LaAl0.5In0.5O3/KTaO3 on BaZrO3(001) / an ML model of a dielectric-dependent hybrid+SOC (remark: this method failed a lab check) / barrier height for holes going from LaAl₀.₅In₀.₅O₃ to KTaO₃: -0.17 eV